Task: estimate the ML-r2SCAN result for In2BAs3 [C2221, #20].
Answer: electronic contribution to the dielectric constant from r2SCAN 13

Task: estimate the ML-HSE06 result for NaCr5Se8 [C2/m, #12].
Answer: high-frequency relative permittivity 10

Q: What does ML-HSE06 give for Zr3AlV6Cr3O24 [Cc, #9]?
A: The high-frequency relative permittivity is 5.1.

Task: estimate the ML-r2SCAN result for Ba2Be3Te5 [Cmc21, #36].
Answer: electronic contribution to the dielectric constant from r2SCAN 6.5

Q: What does ML-r2SCAN give for CeTh7O16 [Fm-3m, #225]?
A: The electronic contribution to the dielectric constant from r2SCAN is 4.9.

Task: estimate the ML-HSE06 result for Cs3PdH7 [Pban, #50].
Answer: high-frequency relative permittivity 3.0

Task: estimate the ML-r2SCAN result for Be27PoO26 [F-43m, #216].
Answer: electronic contribution to the dielectric constant from r2SCAN 3.3

Task: estimate the ML-r2SCAN result for Al4CdGa6SnN12 [Pmn21, #31].
Answer: electronic contribution to the dielectric constant from r2SCAN 5.2

Q: What does ML-r2SCAN and r2SCAN+rVV10 give for NbTl6VSe8 [P4/nnc, #126]?
A: The high-frequency relative permittivity is 9.

Q: What does ML-r2SCAN and r2SCAN+rVV10 give for Zn4SnO5 [I-4m2]?
A: The high-frequency relative permittivity is 5.4.

Q: What does ML-r2SCAN and r2SCAN+rVV10 give for Y3Sc21As7PSe24 [C2/c, #15]?
A: The high-frequency relative permittivity is 10.

Q: What does ML-r2SCAN give for Ca10P7H2Cl3O28 [P212121, #19]?
A: The high-frequency relative permittivity is 2.7.